Task: estimate the ML-r²SCAN result for B₄Ge₂IrNa₂Rh₂ [Fmmm, #69].
Answer: predicted band gap 0.00 eV